Estimates for ideal, clean interfaces

Within ML-estimated r2SCAN+rVV10, fcc Pt(111) with a cubic V3Sb(110) overlayer is found to have a work of separation W_sep of 6.28 J m⁻².

Within ML-estimated r2SCAN+rVV10, R-3m B6P(10-11) on Cmc21 Si2N2O(110) is found to have a work of separation W_sep of 2.07 J m⁻².

Within ML-estimated r2SCAN+rVV10, cubic K2O(110) with a tetragonal CuGaS2(110) overlayer is found to have a work of separation W_sep of 1.09 J m⁻².

tetragonal Ba2CaWO6(110) with a cubic CuI(110) overlayer was studied in ML-estimated r2SCAN+rVV10, where its work of separation W_sep equals 0.55 J m⁻².

orthorhombic W2C(111) with a tetragonal CoPt(001) overlayer was studied in ML-estimated r2SCAN+rVV10, where its work of separation W_sep equals 4.67 J m⁻².

Within ML-estimated r2SCAN+rVV10, tetragonal Sn(101) with a cubic ThN(100) overlayer is found to have a work of separation W_sep of 1.69 J m⁻².

antifluorite Ir2P(110) with a tetragonal WB(001) overlayer was studied in ML-estimated r2SCAN+rVV10, where its work of separation W_sep equals 4.15 J m⁻².

cubic ScAl3(100) with a fcc Ni(110) overlayer was studied in ML-estimated r2SCAN+rVV10, where its work of separation W_sep equals 4.33 J m⁻².

Within ML-estimated r2SCAN+rVV10, Pm-3n V3Ge(110) on Pm-3m YMg(110) is found to have a work of separation W_sep of 2.82 J m⁻².

orthorhombic Ca3AsN(100) with a cubic LaSn3(110) overlayer was studied in ML-estimated r2SCAN+rVV10 (remark: this method failed a lab check: work of separation), where its work of separation W_sep equals 1.63 J m⁻².

Within ML-estimated r2SCAN+rVV10, hexagonal BeO(10-10) with a hexagonal Mg(10-11) overlayer (remark: this method failed a lab check: work of separation) is found to have a work of separation W_sep of 0.57 J m⁻².

Within ML-estimated r2SCAN+rVV10, CaCu5-type ThIr5(0001) with a cubic PrB6(111) overlayer is found to have a work of separation W_sep of 3.85 J m⁻².

Within ML-estimated r2SCAN+rVV10, P42/mnm NiF2(100) on R-3m RbSmO2(0001) is found to have a work of separation W_sep of 0.31 J m⁻².

tetragonal NbAs(001) with a tetragonal Sr2Nb5O9(001) overlayer was studied in ML-estimated r2SCAN+rVV10, where its work of separation W_sep equals 2.47 J m⁻².

Within ML-estimated r2SCAN+rVV10, P-6m2 WC(10-10) on Pm-3m NbIr3(100) is found to have a work of separation W_sep of 5.67 J m⁻².

Within ML-estimated r2SCAN+rVV10, Cmcm YSi(111) on Cmcm Pd3Te2(010) is found to have a work of separation W_sep of 2.32 J m⁻².

Within ML-estimated r2SCAN+rVV10, R-3m Sb(0001) on I-42d CuPN2(110) (remark: this method failed a lab check: work of separation) is found to have a work of separation W_sep of 0.7 J m⁻².

cubic Ir3Ge7(110) with a MAX-phase Ti2AlN(0001) overlayer was studied in ML-estimated r2SCAN+rVV10, where its work of separation W_sep equals 4.3 J m⁻².

Ti5Si3(10−10) (Mn5Si3 type) covered by Ir(111) was studied in ML-estimated r2SCAN+rVV10 (remark: this method has passed no lab check, and failed one on pairs that react), where its work of separation W_sep equals 5.53 J m⁻².

Within ML-estimated r2SCAN+rVV10, monoclinic La2Si2O7(011) with an orthorhombic CaTiO3(010) overlayer is found to have a work of separation W_sep of 1.26 J m⁻².

orthorhombic RuSb2(110) with a tetragonal AgAlSe2(101) overlayer was studied in ML-estimated r2SCAN+rVV10, where its work of separation W_sep equals 0.61 J m⁻².

Fm-3m Pd(111) on I4/mmm Mn2Au(110) was studied in ML-estimated r2SCAN+rVV10, where its work of separation W_sep equals 3.93 J m⁻².

antifluorite K2Te(111) with an antiperovskite Sr3BiN(110) overlayer was studied in ML-estimated r2SCAN+rVV10, where its work of separation W_sep equals 0.48 J m⁻².

Within ML-estimated r2SCAN+rVV10, I4/mmm Y2BiO2(001) on Fm-3m SnTe(111) (remark: this method failed a lab check: work of separation) is found to have a work of separation W_sep of 1.99 J m⁻².

rhombohedral RbHoO2(10-11) with a hexagonal Zr5Ge3(10-10) overlayer was studied in ML-estimated r2SCAN+rVV10 (remark: this method failed a lab check: work of separation), where its work of separation W_sep equals 1.45 J m⁻².

Within ML-estimated r2SCAN+rVV10, tetragonal V3B2(110) with a monoclinic Ni3Sn4(001) overlayer is found to have a work of separation W_sep of 3.66 J m⁻².

Within ML-estimated r2SCAN+rVV10, L12 HfIr3(111) with a L12 ScRh3(111) overlayer is found to have a work of separation W_sep of 5.43 J m⁻².

trirutile MgTa2O6(100) with a cubic BP(110) overlayer was studied in ML-estimated r2SCAN+rVV10, where its work of separation W_sep equals 2.72 J m⁻².

Pm-3m ZrRu(110) on Imma BaAg2(112) was studied in ML-estimated r2SCAN+rVV10, where its work of separation W_sep equals 2.05 J m⁻².

hexagonal Hf5Si3(10-10) with a cubic SrHg(110) overlayer was studied in ML-estimated r2SCAN+rVV10, where its work of separation W_sep equals 2.19 J m⁻².

Within ML-estimated r2SCAN+rVV10, I4/mmm NbGa3(112) on Fm-3m Pt(100) is found to have a work of separation W_sep of 4.34 J m⁻².

Within ML-estimated r2SCAN+rVV10, tetragonal Zr2Ni(101) with a hexagonal CuS(0001) overlayer is found to have a work of separation W_sep of 4.47 J m⁻².